ML estimates for known or invented materials.

[ML-r²SCAN+rVV10 and r²SCAN] As2Se5 in C2/c: highest polar LO phonon frequency = 298 cm⁻¹
[ML-r2SCAN] Ga2SbP in P-4m2, no. 115: average ħω_LO = 37.3 meV
[ML-HSE06] MgSi2P2 in P4_12_12, no. 92: estimated direct gap Eg^dir = 1.95 eV
[ML-r²SCAN with HSE06 band edges] ScZn2GaS4 in I-42m, no. 121, S monovacancy, at the allowed chemical potentials that minimize its formation energy (remark: further charges may be stable): ΔEf(q = 0) with the Fermi energy at the VBM = 2.27 eV
[ML-r2SCAN] Sr3Mg6Sc2Mn15Ag10 in Cmmm, no. 65: interband part of Im ε(ω) at a photon energy of 1.5 eV = 20.7
[ML-r²SCAN+rVV10 with HSE06 band edges] NaP in P2_12_12_1, no. 19, Na-on-P antisite defect, at the allowed chemical potentials that minimize its formation energy (remark: further charges may be stable): ΔEf(q = +2) with the Fermi energy at the VBM = 1.66 eV
[ML-r²SCAN+U] GaPO3 in Pnma, no. 62: estimated V(dE_g/dV) = 0.20 eV
[ML-r2SCAN] Sn8V in I4/mmm, no. 139: interband part of Im ε(ω) at a photon energy of 1.5 eV = 48.2